Estimated by a model fitted to DFT

| Compound | Space group | System | Method | Result |
|---|---|---|---|---|
| β-Si3N4 | P63/m | Ba on Si's site next to Nb on Si's site | ML-predicted HSE06 | binding energy associated with Ba_Si(0) + Nb_Si(+1) → Ba_Si–Nb_Si(+1) 0.98 eV |
| α-Al2O3 | - | nearest-neighbor pair of a S_O substitution and C substituting for O | ML-estimated HSE06 | charge-neutral pair binding energy 1.26 eV |
| β-Ga2O3 | - | Ag occupying one Ga site and substitutional Mg on the Ga site side by side | surrogate HSE06 | binding energy (Fermi level at the host's own trapped hole's level) 0.34 eV |
| h-BN | P63/mmc | As on N's site next to N on B's site | ML-estimated HSE06 | charge-neutral pair binding energy 2.45 eV |
| wurtzite AlN | P63mc | Ga on the Al sublattice immediately neighbouring In substituting for Al | ML-HSE06 | binding energy with the Fermi level at the valence band's top -0.01 eV |
| 4H-SiC | - | complex of one Co atom in an interstitial position and an interstitial Ni atom at nearest-neighbour separation | estimated HSE06 | binding energy (positive if they attract) (between neutral defects) 0.79 eV |
| B4 ZnO | - | nearest-neighbor pair of N replacing an O atom and an Al_Zn substitution | surrogate HSE06 | E_B (neutral) 1.99 eV |
| α-quartz SiO2 | - | nearest-neighbor pair of Re replacing a Si atom and Hf in place of one Si atom | estimated HSE06 | binding energy when E_F lies at the conduction band's bottom 0.73 eV |
| baddeleyite-type HfO2 | - | nearest-neighbor pair of a Na_i interstitial and interstitial fluorine | ML-estimated HSE06 | association energy for F_i(-1) + Na_i(+1) → F_i–Na_i(0) 0.67 eV |
| wurtzite BeO | - | one Sc atom in place of a host Be atom paired with interstitial Cl at nearest-neighbour distance | estimated HSE06 | pair binding energy (Sc_Be(+1) + Cl_i(0) → Sc_Be–Cl_i(+1)) 0.77 eV |
| diamond cubic Si | Fd-3m | Cu_i-Si_i pair | surrogate HSE06 | pair binding energy for a Fermi level at the conduction band's bottom 1.59 eV |
| bixbyite Sc2O3 | - | carbon atom occupying an oxygen site next to a vacant oxygen site | surrogate HSE06 | binding energy for C_O(+4) + v_O(+2) → C_O–v_O(+6) -1.14 eV |
| rhombohedral LaAlO3 | - | first-neighbour pair formed by a single Ca atom replacing Al and a single Mn atom replacing La | surrogate HSE06 | binding energy of the pair in charge state -3 0.07 eV |
| germanium | - | Bi on Ge's site next to interstitial K | estimated HSE06 | binding energy (positive if they attract) (Bi_Ge(+1) + K_i(+1) + 2 e⁻ → Bi_Ge–K_i(0)) 0.02 eV |
| zinc-blende CdTe | F-43m | complex of C at a Cd site and a Be interstitial | ML-estimated HSE06 | binding energy associated with C_Cd(0) + Be_i(+2) → C_Cd–Be_i(+2) 1.02 eV |
| periclase (MgO) | - | Sc in place of one Mg atom paired with a K atom at an interstitial site | surrogate HSE06 | binding energy (positive if they attract) (Sc_Mg(0) + K_i(+1) → Sc_Mg–K_i(+1)) 0.15 eV |
| hexagonal La2O3 | - | interstitial O adjacent to the In_La substitutional defect | surrogate HSE06 | binding energy (attraction positive) for In_La(0) + O_i(+2) → In_La–O_i(+2) 0.33 eV |
| alpha-SnO | - | Cd_Sn-In_Sn complex | surrogate HSE06 | complex binding energy for total charge -1 0.07 eV |
| zinc-blende GaAs | F-43m | Al on the Ga sublattice and the Co interstitial side by side | ML-HSE06 | stabilization energy of the pair in Al_Ga(0) + Co_i(+1) → Al_Ga–Co_i(+1) 0.03 eV |
| α-quartz GeO2 | P3121 | S on O's site next to Sb on Ge's site | ML-predicted HSE06 | energy lowering upon pairing, S_O(+2) + Sb_Ge(+1) → S_O–Sb_Ge(+3) -1.22 eV |
| zinc-blende ZnS | - | nearest-neighbour configuration of Zr substituting for Zn and Ge on the Zn sublattice | surrogate HSE06 | binding energy (positive if they attract) (Ge_Zn(0) + Zr_Zn(+2) → Ge_Zn–Zr_Zn(+2)) 0.39 eV |
| monoclinic ZrO2 | P21/c | interstitial Ni atom paired with interstitial Cr at nearest-neighbour distance | ML-estimated HSE06 | binding energy (Fermi level at mid-gap) 0.04 eV |
| anatase TiO2 | I41/amd | iron substituting for titanium paired with a V_O vacancy | ML-HSE06 | reaction energy gain for Fe_Ti(-1) + v_O(+2) → Fe_Ti–v_O(+1) 0.33 eV |
| bulk 2H-MoS2 | - | Y_Mo substitutional defect directly beside N occupying one S site | surrogate HSE06 | binding energy when E_F lies at the conduction band's bottom -0.55 eV |
| zinc-blende InP | - | P_In-K_i complex | estimated HSE06 | reaction energy gain for P_In(+2) + K_i(+1) → P_In–K_i(+3) -0.55 eV |
| Hf0.5Zr0.5O2 in hafnia's polar orthorhombic form, with Hf and Zr in alternate (001) planes | - | yttrium on the zirconium site beside substitutional tantalum on the zirconium sublattice | ML-predicted HSE06 | binding energy associated with Ta_Zr(+1) + Y_Zr(0) → Ta_Zr–Y_Zr(+1) 0.08 eV |
| wurtzite GaN | - | nearest-neighbor pair of an extra, interstitial Cu atom and substitutional Ni on the Ga sublattice | ML-predicted HSE06 | complex binding energy, Ni_Ga(-1) + Cu_i(+1) → Ni_Ga–Cu_i(0) 0.98 eV |